Rough figures, taken from calculations and perturbed at random

zinc-blende ZnS, migration of the Se$_\text{S}$–V$_\text{S}$ pair, q = +2
functional: approximate HSE06
E$_m$ (3D): 2.03 eV